These calculated values have been blurred a little, so none is exact

| compound | symmetry | system | method | remark | result |
|---|---|---|---|---|---|
| HfZrO4 | Pc | vacancy of Hf next to interstitial H, an ordered alloy | approximate HSE06 | the host may rearrange around v_Hf–H_i(+1); v_Hf(0) can rearrange into a lower defect; the host may rearrange around v_Hf(0); v_Hf can rearrange into a lower defect | binding energy of the complex for (V(Hf)–H(i))^{1+} from V(Hf)^{0} + H(i)^{1+} (energy released on pairing) 1.09 eV |
| wurtzite GaN | P63mc | Cd on Ga's site next to Cd on Ga's site | approximate HSE06 | - | (1-/2-) thermodynamic transition level above the valence band edge 1.36 eV |
| C-type Sc2O3 | - | O-site vacancy complexed with a N-for-O substitution | approximate HSE06 | N_O–v_O(+6) may not be converged | (6+/4+) thermodynamic transition level above the valence band edge 0 eV |
| In2O3 | Ia-3 | Ge migration by the vacancy mechanism, bixbyite, on In's site, paired with a vacancy of In, charge -2 | approximate r2SCAN | - | migration barrier in all three dimensions 2.38 eV |
| SiGe | F-43m, no. 216 | Co hopping between interstitial positions, ordered zinc-blende, 1+ charge state, unpaired electrons: 2 | approximate r2SCAN | - | migration barrier in all three dimensions 0.79 eV |
| Pt | Fm-3m, no. 225 | Pt-vacancy-assisted migration of Pt-site W, fcc | approximate r2SCAN | - | migration barrier in all three dimensions 2.26 eV |
| alpha-quartz GeO2 | - | H interstitial defect complexed with a N-for-O substitution | approximate HSE06 | the host may rearrange around H_i(-1) | binding energy of the complex for E_F at the CBM (energy released on pairing) 1.34 eV |
| GaAs | F-43m, no. 216 | Cr hopping between interstitial positions, zinc-blende, 1+ charge state, unpaired electrons: 5 | approximate r2SCAN | - | migration barrier in all three dimensions 0.06 eV |
| diamond (C) | - | nitrogen–vacancy centre | approximate HSE06 | - | binding energy of the complex for (N(C)–V(C))^{1+} from N(C)^{1+} + V(C)^{0} (energy released on pairing) 2.47 eV |
| InGaZnO4 | P2/m | N on O's site next to W on In's site, an ordered alloy | approximate HSE06 | - | binding energy of the complex for neutral defects (energy released on pairing) 1.7 eV |
| 4H-SiC | P63mc, no. 186 | Cl-for-C substitution complexed with an As-for-Si substitution | approximate HSE06 | - | (2+/1+) thermodynamic transition level above the valence band edge 2.35 eV |
| WSe2 | P63/mmc, no. 194 | As hopping between interstitial positions, bulk 2H, 1+ charge state, unpaired electrons: 2 | approximate HSE06 | r2SCAN's barrier changed by -0.17 eV from the smaller supercell to the larger, so it may not be converged in the cell's size | migration energy for two-dimensional diffusion in the (0 0 1) plane 0.16 eV |
| monoclinic HfO2 | - | S-for-O substitution complexed with a C-for-O substitution | approximate HSE06 | a level of C_O–S_O may be missing | binding energy of the complex for (C(O)–S(O))^{2+} from C(O)^{2+} + S(O)^{0} (energy released on pairing) 2.15 eV |
| rock-salt MgO | - | Sc-for-Mg substitution complexed with a N-for-O substitution | approximate HSE06 | - | binding energy of the complex for (N(O)–Sc(Mg))^{2+} from N(O)^{1+} + Sc(Mg)^{1+} (energy released on pairing) -0.45 eV |
| low quartz (SiO2) | - | Ge-for-Si substitution complexed with an As-for-Si substitution | approximate HSE06 | - | binding energy of the complex for (As(Si)–Ge(Si))^{1+} from As(Si)^{1+} + Ge(Si)^{0} (energy released on pairing) -0.1 eV |
| rutile SnO2 | P42/mnm, no. 136 | In-for-Sn substitution complexed with a Ga-for-Sn substitution | approximate HSE06 | the host may rearrange around Ga_Sn–In_Sn(0) | (0/1-) thermodynamic transition level above the valence band edge 0.96 eV |
| monoclinic Ga2O3 | - | N-for-O substitution complexed with a F-for-O substitution | approximate HSE06 | - | binding energy of the complex for neutral defects (energy released on pairing) 2.94 eV |
| α-Al2O3 | - | H interstitial defect complexed with an Y-for-Al substitution | approximate HSE06 | - | binding energy of the complex for neutral defects (energy released on pairing) 0.09 eV |
| AlAs | F-43m, no. 216 | N hopping between interstitial positions, zinc-blende, 1- charge state | approximate HSE06 | - | migration barrier in all three dimensions 1.32 eV |
| h-BN | P63/mmc, no. 194 | Al-for-B substitution complexed with an Al-for-B substitution | approximate HSE06 | Al_B–Al_B(0) has rearranged away from the named sites | (1+/0) thermodynamic transition level above the valence band edge 0.15 eV |
| Cu2O | Pn-3m, no. 224 | Cl-for-O substitution | approximate HSE06 | the host may rearrange around Cl_O(-1) | (1+/1-) thermodynamic transition level above the valence band edge 1.78 eV |
| CaF2 | Fm-3m, no. 225 | As hopping between interstitial positions, fluorite-type, 3+ charge state | approximate HSE06 | 3 of the search's elastic bands or relaxations gave no result, which could hide a lower path; r2SCAN's barrier changed by -0.37 eV from the smaller supercell to the larger, so it may not be converged in the cell's size; The lowest form's or the saddle's largest moves, in the smaller cell and then in HSE06, add up to over 0.8 Å, so HSE06's value is less sure | migration barrier in all three dimensions 2.83 eV |
| SnO | P4/nmm, no. 129 | Br hopping between interstitial positions, tetragonal, 1- charge state | approximate r2SCAN | The lowest form's or the saddle's largest moves, in the smaller cell and then in HSE06, add up to over 0.8 Å, so HSE06's value is less sure | migration energy for two-dimensional diffusion in the (0 0 1) plane 0.14 eV |
| monoclinic ZrO2 | P21/c, no. 14 | N-for-O substitution complexed with a Cl-for-O substitution | approximate HSE06 | Cl_O–N_O(+6) may not be converged | binding energy of the complex for (Cl(O)–N(O))^{6+} from Cl(O)^{1+} + N(O)^{5+} (energy released on pairing) -0.09 eV |
| zinc-blende CdTe | F-43m, no. 216 | Ga-for-Cd substitution complexed with a Ga-for-Cd substitution | approximate HSE06 | - | (2+/0) thermodynamic transition level above the valence band edge 1.24 eV |
| diamond cubic Si | Fd-3m, no. 227 | F interstitial defect complexed with a Sn substitutional | approximate HSE06 | - | binding energy of the complex for E_F at midgap (energy released on pairing) 0.01 eV |
| wurtzite AlN | - | Mg-for-Al substitution complexed with a Ca-for-Al substitution | approximate HSE06 | - | (1+/0) thermodynamic transition level above the valence band edge 0.15 eV |
| β-Si3N4 | - | Ti-for-Si substitution complexed with a C-for-N substitution | approximate HSE06 | - | binding energy of the complex for (C(N)–Ti(Si))^{2-} from C(N)^{1-} + Ti(Si)^{1-} (energy released on pairing) -1.46 eV |
| bixbyite Y2O3 | - | F-for-O substitution complexed with a Ca-for-Y substitution | approximate HSE06 | the host may rearrange around Ca_Y(+1) | binding energy of the complex for Fermi level at the host's own trapped hole's level (energy released on pairing) -0.27 eV |
| hexagonal La2O3 | P-3m1, no. 164 | O-site vacancy complexed with a Ge-for-La substitution | approximate HSE06 | - | (3+/1+) thermodynamic transition level above the valence band edge 3.28 eV |
| molybdenite (MoS2) | P63/mmc, no. 194 | O-for-S substitution complexed with a N-for-S substitution | approximate HSE06 | N_S–O_S(0) has its parts in two layers | binding energy of the complex for (N(S)–O(S))^{0} from N(S)^{0} + O(S)^{0} (energy released on pairing) 0.36 eV |
| antiferrodistortive SrTiO3 | - | Sr-site vacancy complexed with a Mg-for-Ti substitution | approximate HSE06 | sensitive to the host's soft mode; the perfect host can distort, which the reference lacks; the host may rearrange around Mg_Ti–v_Sr(0); the host may rearrange around Mg_Ti(0); the host may rearrange around v_Sr(0) | binding energy of the complex for Fermi level at the host's own trapped hole's level (energy released on pairing) 1.05 eV |